Predictions of a model fitted to DFT (not simulated directly).

At the ML-r2SCAN+rVV10 with HSE06 band edges level, the fcc Cu (100)/TlPbBr3 (100) [Pm-3m] contact (remark: this method failed a lab check) shows an electron barrier of 0.38 eV. At the ML-r²SCAN level, PbZn(OH)6 (R-3, #148) shows a mean lattice thermal conductivity with one isotope of each element at 300 K by the Boltzmann equation in r2SCAN of 4.6 W/(m K).